These calculated values have been blurred a little, so none is exact.

Modelling S replacing Ge or Si at the interface between Si0.75Ge0.25 and the Si(001) substrate (1.69×10¹⁴ per cm²) (remark: the alloy is an ordered stand-in) with approximate hybrid DFT (HSE06), one finds that the site energy when replacing germanium in the second atomic layer of Si0.75Ge0.25, with the main interface site taken as zero is 0.06 eV.
For interfacial Ge occupying Al or Ga lattice sites in the AlAs/GaAs(001) heterostructure (1.56×10¹⁴ per cm²), the energy on the Al site in the first atomic layer of AlAs relative to the main interface site expected from approximate DFT (r2SCAN) is about 0.0 eV.
Note that the approximate DFT (r2SCAN) energy for Sb-site substitution in the seventh GaSb atomic plane with respect to the main interfacial site for C replacing Sb at the interface between InAs and the GaSb(001) substrate (1.33×10¹⁴ per cm²) is 0.12 eV.
Checked the approximate DFT (r2SCAN) energy with respect to the main interfacial site when replacing Si in the silicon interior for the Br interstitial at the interface between Ge and the Si(110) substrate (1.59×10¹⁴ per cm²) (remark: another sort of site lies lower) and got 0.20 eV.
Evaluating the energy on the substitutional site in the first atomic layer of Si relative to the main interface site for Mg in place of Ge or Si at the interface of Si0.5Ge0.5 on Si(110) (1.19×10¹⁴ per cm²) (remark: another sort of site lies lower; the alloy is an ordered stand-in) with approximate DFT (r2SCAN) gives about 0.2 eV.
Estimated site energy when replacing arsenic in the second atomic layer of GaAs, with the main interface site taken as zero for Sb replacing As at the interface between Al0.25Ga0.75As and the GaAs(001) substrate (1.56×10¹⁴ per cm²) (approximate DFT (r2SCAN)): about 0.03 eV.
For the site energy when replacing gallium in the second atomic layer of GaAs, with the main interface site taken as zero for interfacial Be occupying Ga or In lattice sites in the In0.5Ga0.5P/GaAs(001) heterostructure (1.56×10¹⁴ per cm²), the approximate DFT (r2SCAN) value is 0.02 eV.
Turning to Mn in place of Ga or In at the interface of In0.5Ga0.5As on InP(001) (1.43×10¹⁴ per cm²), the approximate DFT (r2SCAN) energy difference ΔE (In site in the bulk-like region of InP minus main interfacial site) amounts to about 0.10 eV.
If you need the site energy when replacing germanium in the second atomic layer of Si0.5Ge0.5, with the main interface site taken as zero for substitutional Se on Ge or Si sites at the Si0.5Ge0.5/Ge(001) interface (1.55×10¹⁴ per cm²) (remark: the alloy is an ordered stand-in), approximate DFT (r2SCAN) gives 0.01 eV.
The entry for Be replacing Ge or Si at the interface between Si0.75Ge0.25 and the Si(001) substrate (1.69×10¹⁴ per cm²) (remark: the alloy is an ordered stand-in) records the approximate DFT (r2SCAN) energy on the substitutional site in the first atomic layer of Si relative to the main interface site as about 0.20 eV.
The predicted energy difference, interfacial interstitial minus principal interface site for the Br interstitial at the interface between Ge and the Si(111) substrate (1.95×10¹⁴ per cm²) (remark: another sort of site lies lower), using approximate DFT (r2SCAN), is about 0.0 eV.
The energy with respect to the main interfacial site when replacing Si in the silicon interior obtained with approximate hybrid DFT (HSE06) for substitutional Zn on Ge or Si sites at the Si/Si0.75Ge0.25(001) heterointerface (1.66×10¹⁴ per cm²) (remark: the alloy is an ordered stand-in) is 0.33 eV.
For the energy difference ΔE (Ga site in the bulk-like region of GaAs minus main interfacial site) of Ge in place of Ga or In at the interface of In0.5Ga0.5P on GaAs(001) (1.56×10¹⁴ per cm²), approximate DFT (r2SCAN) yields 0.0 eV.
